At the ML-r2SCAN+U level, hexagonal V2TaUO9 (P63/mmc) (at T = 300 K) shows an isotopically pure lattice thermal conductivity of 5 W m-1 K-1.
According to ML-r²SCAN, SrCaSiO4 (P21/m) (temperature: 300) has a r2SCAN-BTE orientationally averaged lattice thermal conductivity at 300 K in the isotopically pure limit of 2.2 W m-1 K-1.
At the ML-r²SCAN level, rhombohedral Ni8Co3Nb8MnO32 (R3) (at T = 300 K) shows an isotopically pure lattice thermal conductivity of 5 W m-1 K-1.
At the ML-r²SCAN level, TmZnPO (P4/nmm) shows a r2SCAN-BTE orientationally averaged lattice thermal conductivity at 300 K in the isotopically pure limit of 7 W m-1 K-1.
At the ML-r2SCAN+U level, cubic Fe2Ti2O7 (Fd-3m) (at T = 300 K) shows an isotopically pure lattice thermal conductivity of 2.0 W m-1 K-1.
At the ML-r²SCAN level, orthorhombic Li2BiMoO8P (Ibca) (at T = 300 K) shows an isotopically pure lattice thermal conductivity of 1.3 W m-1 K-1.
According to ML-r2SCAN+rVV10, monoclinic Cr4MnZnO8 (C2/c) (at T = 300 K) has an isotopically pure lattice thermal conductivity of 30 W m-1 K-1.
According to ML-r2SCAN+rVV10, rhombohedral SnIn2GaKP4 (R3m) has a r2SCAN-BTE orientationally averaged lattice thermal conductivity at 300 K in the isotopically pure limit of 7 W m-1 K-1.
According to ML-r²SCAN, monoclinic YLiF4 (C2/c) (at T = 300 K) has an isotopically pure lattice thermal conductivity of 4 W m-1 K-1.
At the ML-r²SCAN level, S8Br21F7 (P21/c) (at 300 K) shows an isotopically pure lattice thermal conductivity of 0.3 W m-1 K-1.
At the ML-r²SCAN level, Bi3GaO6 (Cmc21) shows a r2SCAN-BTE orientationally averaged lattice thermal conductivity at 300 K in the isotopically pure limit of 1.3 W m-1 K-1.
At the ML-r²SCAN level, monoclinic Al2SrBaB2S12 (P2/c) (at T = 300 K) shows an isotopically pure lattice thermal conductivity of 0.9 W m-1 K-1.
According to ML-r²SCAN, trigonal ZnMgBa4N4 (P-3) has a r2SCAN-BTE orientationally averaged lattice thermal conductivity at 300 K in the isotopically pure limit of 1.7 W m-1 K-1.
According to ML-r2SCAN+rVV10, monoclinic SnSr2Te2S2 (Pc) (at T = 300 K) has an isotopically pure lattice thermal conductivity of 0.6 W m-1 K-1.
According to ML-r2SCAN+rVV10, rhombohedral MgSi2P2F2 (R3m) has a r2SCAN-BTE orientationally averaged lattice thermal conductivity at 300 K in the isotopically pure limit of 24 W m-1 K-1.
At the ML-r²SCAN level, orthorhombic ordered BaTe0.75S0.25 (Pmmm) (temperature: 300) shows a r2SCAN-BTE orientationally averaged lattice thermal conductivity at 300 K in the isotopically pure limit of 3.1 W m-1 K-1.
At the ML-r²SCAN level, cubic Mg3NF3 (Pm-3m) (temperature: 300) shows a r2SCAN-BTE orientationally averaged lattice thermal conductivity at 300 K in the isotopically pure limit of 20 W m-1 K-1.
At the ML-r²SCAN level, trigonal Zn2BO2N (P3m1) (temperature: 300) shows a r2SCAN-BTE orientationally averaged lattice thermal conductivity at 300 K in the isotopically pure limit of 27 W m-1 K-1.
At the ML-r²SCAN level, ScSbCl6 (Fd-3m) (at 300 K) shows an isotopically pure lattice thermal conductivity of 0.7 W m-1 K-1.
According to ML-r2SCAN+rVV10, cubic Ga3TeSe2 (P213) (temperature: 300) has a r2SCAN-BTE orientationally averaged lattice thermal conductivity at 300 K in the isotopically pure limit of 3.0 W m-1 K-1.
At the ML-r²SCAN level, orthorhombic Ga5As3S3 (Pmm2) (at T = 300 K) shows an isotopically pure lattice thermal conductivity of 13 W m-1 K-1.
According to ML-r2SCAN+rVV10, tetragonal NbTaLi6S8 (I41/amd) (at T = 300 K) has an isotopically pure lattice thermal conductivity of 1.7 W m-1 K-1.
According to ML-r²SCAN, cubic GaSCl (P213) (temperature: 300) has a r2SCAN-BTE orientationally averaged lattice thermal conductivity at 300 K in the isotopically pure limit of 0.5 W m-1 K-1.
At the ML-r2SCAN+U level, monoclinic V2FeCaO7 (P2/c) (at T = 300 K) shows an isotopically pure lattice thermal conductivity of 2.5 W m-1 K-1.